Q: What does ML-r2SCAN+rVV10 give for amorphous Se-Te (23 at.% Te, balance Se) (remark: a learned potential made the glass)?
A: The Young's modulus is 13.9 GPa.

Q: What does ML-r2SCAN+rVV10 give for amorphous Sn35Si33Te32 (remark: a learned potential made the glass)?
A: The Young's modulus is 39.0 GPa.

Task: estimate the ML-r2SCAN+rVV10 result for amorphous IWO (W:In = 59:41) (remark: a learned potential made the glass).
Answer: Young's modulus 52.1 GPa

Q: What does ML-r2SCAN+rVV10 give for amorphous Au-H-Pt (11 at.% H and 7 at.% Pt, balance Au, 2.191 g/cm3) (remark: a learned potential made the glass)?
A: The Young's modulus is 65 GPa.

Task: estimate the ML-r2SCAN+rVV10 result for amorphous Si80Co20 oxide (remark: a learned potential made the glass).
Answer: Young's modulus 64 GPa

Task: estimate the ML-r2SCAN result for amorphous Ni-Zr-Mo (46 at.% Zr and 7 at.% Mo, balance Ni) (remark: a learned potential made the glass; the modulus is about 15% above a fully relaxed glass's).
Answer: Young's modulus 90 GPa

Task: estimate the ML-r2SCAN+rVV10 result for amorphous lanthanum niobium tin oxide (La₀.₇₁Nb₀.₁₈Sn₀.₁₁O₁.₇₃₅) (remark: a learned potential made the glass).
Answer: Young's modulus 83 GPa

Q: What does ML-r2SCAN+rVV10 give for amorphous lanthanum silicon oxide (La₀.₇₄Si₀.₂₆O₁.₆₃) (remark: a learned potential made the glass)?
A: The Young's modulus is 78 GPa.

Task: estimate the ML-r2SCAN result for amorphous Fe-Si-B (13 at.% Si and 7 at.% B, balance Fe) (remark: a learned potential made the glass; the modulus is about 15% above a fully relaxed glass's).
Answer: Young's modulus 156 GPa

Task: estimate the ML-r2SCAN+rVV10 result for amorphous In-S-As (38 at.% S and 18 at.% As, balance In) (remark: a learned potential made the glass).
Answer: Young's modulus 45.2 GPa

Task: estimate the ML-r2SCAN+rVV10 result for amorphous tin tungsten zinc silicon oxide (Sn₀.₃₇W₀.₂₉Zn₀.₂₁Si₀.₁₃O₂.₀₈) (remark: a learned potential made the glass).
Answer: Young's modulus 75 GPa

Task: estimate the ML-r2SCAN+rVV10 result for amorphous Al56Co24La11Ta9 oxide (remark: a learned potential made the glass).
Answer: Young's modulus 123 GPa

Task: estimate the ML-r2SCAN+rVV10 result for amorphous Sb-Ge-Se-Te (29 at.% Ge, 23 at.% Se and 17 at.% Te, balance Sb) (remark: a learned potential made the glass).
Answer: Young's modulus 28.6 GPa

Q: What does ML-r2SCAN+rVV10 give for amorphous niobium strontium lanthanum oxide (Nb₀.₃₉Sr₀.₃₈La₀.₂₃O₁.₇) (remark: a learned potential made the glass)?
A: The Young's modulus is 64 GPa.

Task: estimate the ML-r2SCAN+rVV10 result for amorphous zinc titanium niobium oxide (Zn₀.₄₂Ti₀.₃₁Nb₀.₂₇O₁.₇₁₅) (remark: a learned potential made the glass).
Answer: Young's modulus 95 GPa

Q: What does ML-r2SCAN+rVV10 give for amorphous titanium hafnium niobium oxide (Ti₀.₇₁Hf₀.₂Nb₀.₀₉O₂.₀₄₅) (remark: a learned potential made the glass)?
A: The Young's modulus is 125 GPa.

Q: What does ML-r2SCAN+rVV10 give for amorphous Se-Si-S (37 at.% Si and 10 at.% S, balance Se) (remark: a learned potential made the glass)?
A: The Young's modulus is 15.4 GPa.

Q: What does ML-r2SCAN+rVV10 give for amorphous As24Ge5Se71 (remark: a learned potential made the glass)?
A: The Young's modulus is 13.6 GPa.

Task: estimate the ML-r2SCAN+rVV10 result for amorphous Se-Ge-Te (34 at.% Ge and 27 at.% Te, balance Se) (remark: a learned potential made the glass).
Answer: Young's modulus 19.5 GPa

Q: What does ML-r2SCAN+rVV10 give for amorphous calcium tin tungsten hafnium oxide (Ca₀.₇₅Sn₀.₁₆W₀.₀₅Hf₀.₀₄O₁.₃) (remark: a learned potential made the glass)?
A: The Young's modulus is 81 GPa.

Q: What does ML-r2SCAN+rVV10 give for amorphous N78P16B6 oxide (remark: a learned potential made the glass)?
A: The Young's modulus is 39.8 GPa.

Q: What does ML-r2SCAN+rVV10 give for amorphous silicon gallium magnesium aluminum oxide (Si₀.₅₅Ga₀.₃₁Mg₀.₀₉Al₀.₀₅O₁.₇₃) (remark: a learned potential made the glass)?
A: The Young's modulus is 75 GPa.

Task: estimate the ML-r2SCAN+rVV10 result for amorphous Zr41Ti36La23 oxide (remark: a learned potential made the glass).
Answer: Young's modulus 115 GPa

Task: estimate the ML-r2SCAN result for amorphous Co-Ti-Ta (13 at.% Ti and 9 at.% Ta, balance Co) (remark: a learned potential made the glass; the modulus is about 15% above a fully relaxed glass's).
Answer: Young's modulus 156 GPa

Q: What does ML-r2SCAN+rVV10 give for amorphous Al₂₈.₂Si₁₃.₉O₃₃.₆N₂₄.₃ (remark: a learned potential made the glass)?
A: The Young's modulus is 182 GPa.

Task: estimate the ML-r2SCAN+rVV10 result for amorphous La90Si10 oxynitride with 31% N (remark: a learned potential made the glass).
Answer: Young's modulus 74 GPa

Q: What does ML-r2SCAN+rVV10 give for amorphous Bi50Te42Se8 (remark: a learned potential made the glass)?
A: The Young's modulus is 24.0 GPa.

Q: What does ML-r2SCAN+rVV10 give for amorphous La-Sr-O (cation ratio La:Sr = 82:18) (remark: a learned potential made the glass)?
A: The Young's modulus is 68 GPa.

Q: What does ML-r2SCAN give for amorphous Co-P-Ta (30 at.% P and 14 at.% Ta, balance Co) (remark: a learned potential made the glass; the modulus is about 15% above a fully relaxed glass's)?
A: The Young's modulus is 185 GPa.

Q: What does ML-r2SCAN+rVV10 give for amorphous As72Y14P14 (remark: a learned potential made the glass)?
A: The Young's modulus is 44.2 GPa.

Task: estimate the ML-r2SCAN+rVV10 result for amorphous tantalum aluminum silicon titanium oxide (Ta₀.₄₃Al₀.₄₁Si₀.₁₂Ti₀.₀₄O₂.₀₁) (remark: a learned potential made the glass).
Answer: Young's modulus 101 GPa

Task: estimate the ML-r2SCAN+rVV10 result for amorphous silicon aluminum boron oxide (Si₀.₇₁Al₀.₂₅B₀.₀₄O₁.₈₅₅) (remark: a learned potential made the glass).
Answer: Young's modulus 72 GPa